Formula	Symmetry	System	Method	Remark	Result
KAgSn2Te3	P63mc, hexagonal	-	ML-HSEsol	-	predicted electronic band gap 1.0 eV
amorphous Ni74Ta17Si9	-	-	ML-r2SCAN meta-GGA	a learned potential made the glass	ΔEf -0.2 eV/atom
K2Cu2ThS4	C2/m, monoclinic	-	ML-HSE06 hybrid DFT	-	predicted electronic band gap 2.0 eV
Fm-3m RbBr(100) on Fm-3m PbTe(100)	-	-	ML-r2SCAN+rVV10 with HSE06 band edges	-	valence band discontinuity ΔEv (positive if higher in the film) -2.5 eV
a-Hf0.6La0.4O1.54N0.17/4H-SiC stack	-	-	ML-r2SCAN with hybrid band edges	a learned potential made the glass; this method failed a lab check	conduction band discontinuity ΔEc (positive if higher in the insulator) 0.5 eV
amorphous S0.76As0.13Ga0.09Si0.02	-	-	ML-r2SCAN+D3	a learned potential made the glass	formation energy E_f -0.1 eV/atom
SrSi6ON8	Imm2, orthorhombic	at 300 K	ML-r2SCAN meta-GGA	-	lattice thermal conductivity κl in the absence of isotopic disorder 8 W/mK
Zn0.875Cd0.125S0.3125Se0.6875/In0.375Al0.625As0.4375Sb0.5625 heterojunction on GaAs(001)	-	-	ML-HSE06 with spin–orbit coupling	this method failed a lab check	valence band discontinuity ΔEv (positive if higher in the first layer) -1.7 eV
Cs3IO5	Cmcm, orthorhombic	F on the O site	ML-DD-RSH-CAM	further charges may be stable	(+/0) charge transition level above the VBM 3.5 eV
Sr6Zn2O	P21/c, monoclinic	-	ML-r2SCAN+rVV10	-	incompressibility 22 GPa
Y	P6/mmm, hexagonal	dilute solid solution of gallium	ML-r2SCAN meta-GGA	-	enthalpy of solution from the pure element -1.0 eV
CuZrN2	R3m, rhombohedral	(01-15) slab	ML-r2SCAN meta-GGA	-	OH adsorption energy (r2SCAN) -0.5 eV